Crystal & Symmetry & Case & Method & Result \\
\hline
Y$_{3}$Ag & Pm-3m & - & ML-r²SCAN & vibrational Helmholtz energy A$_{vib}$ at 1000 K -524 meV per atom \\
ThTi2O6 & C2/c & - & ML-DD-r2SCANH with spin-orbit coupling & offset of the lowest direct gap above the band gap computed with DD-r²SCANH 0.049 eV \\
Nb3WSe8 & R3m & - & ML-r2SCAN+rVV10 & ρ$_{0λ}$ product 71 ×10⁻¹⁶ Ω m² \\
Ba$_{2}$YF$_{7}$ & P2$_{1}$/c & - & ML-r²SCAN & cell volume per atom 16.1 Å3/atom \\
Sn$_{3}$GeO$_{8}$ & Immm & interstitial F & ML-r2SCAN, against HSE06's band edges & depth of the deepest CTL from the closest band edge 0.98 eV \\
NbZn$_{15}$Sn$_{16}$Se$_{24}$N$_{8}$ & P1 & - & ML-r²SCAN & cell volume per atom 23.2 Å3/atom \\
MgBeTe2 & P2/m & at 300 K & ML-r²SCAN & median heat-carrier speed 1.87 km/s \\
Ti$_{2}$NbMo & Imm2 & - & ML-r²SCAN & reflectivity at 450 nm 55.0 % \\
FeZrF7 & Cmme & - & ML-r2SCAN+U & largest atom-resolved magnetic moment 4.1 Bohr magnetons \\
Y$_{3}$AlO & Pm-3m & - & ML-r²SCAN & Poisson's ratio ν 0.241 \\
SrAg2Ni & Cmcm & (010) surface & ML-r²SCAN & isotropic part of the surface stress tensor (positive for tension) 0.88 N/m \\
K$_{2}$NaPaO$_{4}$ & P2/m & - & ML-r²SCAN & vibrational Helmholtz energy A$_{vib}$ at 600 K -102 meV per atom \\